Throughout this document, values are a machine-learned model's estimates of what the named functional would produce, not calculations or measurements. Some random noise has been added.

According to surrogate HSE06, the interstitial binding energy (relative to the existing neutral cluster and a distant neutral interstitial, positive if bound) for a single Nb interstitial held at a monovacancy with two Bi substituted in its first shell in Si (Fd-3m) equals about 2.0 eV.
Surrogate HSE06 predicts the defect-pair binding energy (all species neutral, positive for attraction) for a defect pair in Ge (Fd-3m) with a single Ni interstitial next to a single Bi atom replacing Ge to be about 0.5 eV.
Next is a single Al interstitial paired with an extra Pd atom between lattice sites at nearest-neighbour distance in Si, where surrogate HSE06 puts the binding energy (separated minus paired, all defects neutral) at about 0.8 eV.
Checked the surrogate HSE06 binding energy for the nearest-neighbour pair of Cl on a host lattice site and an interstitial Zr atom in silicon (remark: all defects neutral) and got about 2.2 eV.
For the Cu_i defect directly beside the Ni_Si substitutional defect in silicon, we find the surrogate HSE06 complex binding energy (sum of the two neutral formation energies minus that of the neutral pair) to be 1.97 eV.
For the association energy (energy released on pairing, with all species neutral) of a pair of adjacent defects in SiGe comprising Ta at an interstitial site and the Al-on-Ge substitution, surrogate HSE06 yields 2.1 eV.
The surrogate HSE06 value of the sequential binding energy (energy with which the preformed neutral cluster holds one further neutral interstitial) for a vacancy decorated with four P on adjacent substitutional sites in Si after capturing interstitial Au is about 4.15 eV.
The neutral-pair binding energy that surrogate HSE06 assigns to Ge (Fd-3m) with one W atom in place of a host Ge atom sitting right next to S substituting for Ge is about 2.1 eV.
Result for the nearest-neighbour configuration of O on a host lattice site and the Na_i defect in silicon, surrogate HSE06 level, binding energy (neutral pair relative to its separate neutral parts, positive if bound): 1.80 eV.
System: the defect in Ge made by adding a single Au interstitial to the dopant-decorated vacancy S3V; functional: surrogate HSE06; capture energy (drop in energy on adding one neutral interstitial to the neutral cluster): 2.6 eV.
The table lists the surrogate HSE06 defect-defect binding energy for substitutional Ti on the Ge site next to an interstitial Ag atom in Ge (Fd-3m) (remark: all defects neutral) as 1.8 eV.
Density functional theory with surrogate HSE06 puts the neutral binding energy (referenced to the two isolated neutral defects, positive if pairing is favoured) for an interstitial W atom and Hf at an interstitial site on neighbouring sites in silicon at 1.33 eV.
[surrogate HSE06] The neutral-interstitial binding energy for the defect in Ge made by adding the Zr_i defect to the dopant-decorated vacancy PV is about 3.2 eV.
For the P_Ge substitutional defect and the Na interstitial side by side in SiGe (F-43m) (remark: all defects neutral), we find the surrogate HSE06 binding energy to be 0.4 eV.
If surrogate HSE06 is used for Ta occupying one Si site in the first coordination shell of one Co atom in an interstitial position in SiGe, ordered as zinc blende (the real alloy is random), the resulting binding energy (drop in energy from two distant neutral defects to one neutral pair) is about 1.3 eV.
Within surrogate HSE06, the association energy (energy released on pairing, with all species neutral) for a substitutional Cr atom adjacent to O at an interstitial site in silicon comes to about 1.12 eV.
With exchange and correlation described by surrogate HSE06, the interstitial trapping energy (energy before capture minus energy after, neutral charge states throughout) for a vacant site bordered by four In in substitutional positions in germanium with Cr at an interstitial site attached is 1.5 eV.
